Machine-learning estimates, not calculations

{"formula": "film of cubic KCl(100) on orthorhombic SrCaSn(100)", "xc": "estimated r²SCAN+rVV10", "work per unit area to separate the interface into two free surfaces [J m⁻²]": 0.37}
{"formula": "film of hexagonal Ti2InN(0001) on tetragonal AlGaAs2(100) [zincblende (110)]", "xc": "estimated r²SCAN+rVV10", "remark": "this method failed a lab check: work of separation", "work per unit area to separate the interface into two free surfaces [J m⁻²]": 2.96}
{"formula": "film of WC-type ZrTe(10-11) on α-Ga(001)", "xc": "estimated r²SCAN+rVV10", "work per unit area to separate the interface into two free surfaces [J m⁻²]": 1.87}
{"formula": "Pnma ZrPtGe(001) on R-3m Ba2PCl(0001)", "xc": "estimated r²SCAN+rVV10", "remark": "this method failed a lab check: work of separation", "work per unit area to separate the interface into two free surfaces [J m⁻²]": 0.82}
{"formula": "film of cubic MgAu(110) on orthorhombic Bi2SiO5(100)", "xc": "estimated r²SCAN+rVV10", "remark": "this method failed a lab check: work of separation", "work per unit area to separate the interface into two free surfaces [J m⁻²]": 1.72}
{"formula": "P63/mmc Co(10-10) on P42/mnm IrO2(110)", "xc": "estimated r²SCAN+rVV10", "work per unit area to separate the interface into two free surfaces [J m⁻²]": 2.63}
{"formula": "film of cubic YH2(111) on hexagonal Sm(0001)", "xc": "estimated r²SCAN+rVV10", "work per unit area to separate the interface into two free surfaces [J m⁻²]": 1.83}
{"formula": "Ag(111) on PbWO4(001) (scheelite structure)", "xc": "estimated r²SCAN+rVV10", "remark": "this method failed a lab check: a work of adhesion's change between two substrates", "reversible work per unit area to separate the interface into two free surfaces [J m⁻²]": 0.58}
{"formula": "Immm V3B4(001) on C2/m Ni3Sn4(001)", "xc": "estimated r²SCAN+rVV10", "work per unit area to separate the interface into two free surfaces [J m⁻²]": 3.21}
{"formula": "film of α-Pt2Si(100) on tetragonal CrO2(100)", "xc": "estimated r²SCAN+rVV10", "work per unit area to separate the interface into two free surfaces [J m⁻²]": 1.39}
{"formula": "film of trigonal MgBe2N2(0001) on cubic KCl(110)", "xc": "estimated r²SCAN+rVV10", "work per unit area to separate the interface into two free surfaces [J m⁻²]": 0.29}
{"formula": "P-3m1 CaZn2P2(10-11) on Fm-3m Mg2Si(111)", "xc": "estimated r²SCAN+rVV10", "work per unit area to separate the interface into two free surfaces [J m⁻²]": 0.93}
{"formula": "Cmcm Fe3Al2Si4(021) on Im-3m Fe(110)", "xc": "estimated r²SCAN+rVV10", "work per unit area to separate the interface into two free surfaces [J m⁻²]": 4.28}
{"formula": "film of hexagonal Dy(0001) on anti-ThCr2Si2-type La2BiO2(101)", "xc": "estimated r²SCAN+rVV10", "work per unit area to separate the interface into two free surfaces [J m⁻²]": 2.08}
{"formula": "film of antifluorite Be2C(111) on hexagonal GaN(0001)B", "xc": "estimated r²SCAN+rVV10", "work per unit area to separate the interface into two free surfaces [J m⁻²]": 2.67}
{"formula": "R-3c NdAlO3(10-11) on Fm-3m NaI(100)", "xc": "estimated r²SCAN+rVV10", "work per unit area to separate the interface into two free surfaces [J m⁻²]": 0.42}
{"formula": "film of tetragonal NdOBr(001) on cubic LiBr(100)", "xc": "estimated r²SCAN+rVV10", "work per unit area to separate the interface into two free surfaces [J m⁻²]": 0.35}
{"formula": "film of hexagonal YCu5(0001) on tetragonal ZrO2(001)", "xc": "estimated r²SCAN+rVV10", "remark": "this method failed a lab check: work of separation", "work per unit area to separate the interface into two free surfaces [J m⁻²]": 1.56}
{"formula": "film of hcp Tl(0001) on fcc Au(111)", "xc": "estimated r²SCAN+rVV10", "work per unit area to separate the interface into two free surfaces [J m⁻²]": 1.56}
{"formula": "film of tetragonal CoPt(001) on tetragonal BaSrTi2O6(100) [perovskite (110)]", "xc": "estimated r²SCAN+rVV10", "remark": "this method failed a lab check: work of separation", "work per unit area to separate the interface into two free surfaces [J m⁻²]": 1.59}
{"formula": "film of α-Pa(101) on hexagonal La10Si8O3(10-10)", "xc": "estimated r²SCAN+rVV10", "work per unit area to separate the interface into two free surfaces [J m⁻²]": 2.55}
{"formula": "P-6m2 WN(10-10) on Pm-3m ZrIr3(111)", "xc": "estimated r²SCAN+rVV10", "work per unit area to separate the interface into two free surfaces [J m⁻²]": 2.6}
{"formula": "film of α-CdP2(100) on orthorhombic CaTiO3(001)", "xc": "estimated r²SCAN+rVV10", "work per unit area to separate the interface into two free surfaces [J m⁻²]": 0.8}
{"formula": "film of cubic Si(100) on trigonal MgO2H2(0001)", "xc": "estimated r²SCAN+rVV10", "work per unit area to separate the interface into two free surfaces [J m⁻²]": 0.3}